Machine-learning estimates, not calculations

B1 holmium arsenide (100)/cubic AuZn(100) by ML-r2SCAN+rVV10 => work of separation 1.68 J/m²
chalcopyrite-type CuPN<sub>2</sub>(101)/NaCl-type sodium iodide (100) by ML-r2SCAN+rVV10 => work of separation 0.94 J/m²
cubic ZrRu(110)/rhombohedral NaRhO<sub>2</sub>(0001) by ML-r2SCAN+rVV10 (remark: this method failed a lab check: work of separation) => work of separation 0.91 J/m²
tetragonal tantalum tetratelluride (110)/orthorhombic perovskite gadolinium orthogallate (001) by ML-r2SCAN+rVV10 (remark: this method failed a lab check: work of separation) => work of separation 0.36 J/m²
cubic LaZn(100)/tetragonal diplatinum silicide (100) by ML-r2SCAN+rVV10 => work of separation 3.34 J/m²
bcc cesium(110)/Mn5Si3-type Y<sub>5</sub>Si<sub>3</sub>(10-10) by ML-r2SCAN+rVV10 => work of separation 0.69 J/m²
α-Ti<sub>3</sub>SiC<sub>2</sub>(0001)/tetragonal silver gallium selenide (103) by ML-r2SCAN+rVV10 (remark: this method failed a lab check: work of separation) => work of separation 3.31 J/m²
Fm-3m YSe(100) on I4/mmm SrGa4(112) by ML-r2SCAN+rVV10 => work of separation 1.02 J/m²
orthorhombic rhodium(III) sulfide (010)/polar orthorhombic zirconia(100) by ML-r2SCAN+rVV10 => work of separation 0.56 J/m²
Pnma SrZnO2(001) on Fm-3m Rb2Se(111) by ML-r2SCAN+rVV10 => work of separation 0.41 J/m²
Cmcm CsCuO(010) on Fm-3m K2Te(111) by ML-r2SCAN+rVV10 => work of separation 0.39 J/m²
P-6m2 WC(10-11) on P6/mmm NbB2(0001) by ML-r2SCAN+rVV10 => work of separation 5.61 J/m²
I4/mmm SrGa4(103) on P4/mmm TiAl(110) by ML-r2SCAN+rVV10 => work of separation 2.05 J/m²
TiAl3-type NbGa<sub>3</sub>(101)/ε-GaSe(0001) by ML-r2SCAN+rVV10 (remark: this method failed a lab check: work of separation) => work of separation 0.49 J/m²
hexagonal molybdenum phosphide (0001)/monoclinic tantalum pentoxide (100) by ML-r2SCAN+rVV10 (remark: this method failed a lab check: work of separation) => work of separation 2.32 J/m²
trigonal discandium carbide (0001)/tetragonal lanthanum oxychloride (001) by ML-r2SCAN+rVV10 (remark: this method failed a lab check: work of separation) => work of separation 0.93 J/m²
cubic magnesium ditelluride (110)/NaCl-type potassium iodide (110) by ML-r2SCAN+rVV10 => work of separation 0.49 J/m²
I4/mmm TiAl3(001) on Pnma PdGe(101) by ML-r2SCAN+rVV10 => work of separation 2.84 J/m²
tetragonal zinc cyanamide (100)/rhombohedral RbHoO<sub>2</sub>(0001) by ML-r2SCAN+rVV10 => work of separation 0.54 J/m²
body-centered cubic molybdenum(110)/rhombohedral diyttrium carbide (0001) by ML-r2SCAN+rVV10 => work of separation 3.04 J/m²
copper(001)–hafnium germanate (112) (scheelite type) interface by ML-r2SCAN+rVV10 (remark: this method failed a lab check: a work of adhesion's change between two substrates) => work of separation 1.73 J/m²
CsCl-type YAg(100)/monoclinic Ti<sub>8</sub>Se<sub>3</sub>(001) by ML-r2SCAN+rVV10 => work of separation 2.47 J/m²
body-centered cubic niobium(110)/cubic rubidium bromide (100) by ML-r2SCAN+rVV10 (remark: this method failed a lab check: work of separation) => work of separation 0.37 J/m²
Im-3m W(110) on I4/mcm Nb5Si3(101) by ML-r2SCAN+rVV10 => work of separation 4.63 J/m²
tetragonal tantalum dioxide (110)/rhombohedral Pt<sub>3</sub>Te<sub>4</sub>(0001) by ML-r2SCAN+rVV10 => work of separation 0.58 J/m²
tetragonal NbRu(101)/B1 terbium monotelluride (100) by ML-r2SCAN+rVV10 => work of separation 2.11 J/m²
P63/mmc Zr(10-10) on P6/mmm LaCu2(0001) by ML-r2SCAN+rVV10 => work of separation 3.28 J/m²
orthorhombic CaAg(111)/hexagonal Ti<sub>3</sub>Se<sub>4</sub>(10-10) by ML-r2SCAN+rVV10 => work of separation 1.25 J/m²
Pm-3m SrZrO3(100) on I4/m Ba2CaWO6(001) by ML-r2SCAN+rVV10 => work of separation 2.69 J/m²
B2 TbZn(110)/B2 LiTl(100) by ML-r2SCAN+rVV10 => work of separation 1.62 J/m²
Pm-3m ZrRu(100) on P4132 Ta3Al2C(100) by ML-r2SCAN+rVV10 => work of separation 5.74 J/m²
CsCl-type PrMg(110)/orthorhombic cadmium diphosphide (100) by ML-r2SCAN+rVV10 (remark: this method failed a lab check: work of separation) => work of separation 1.54 J/m²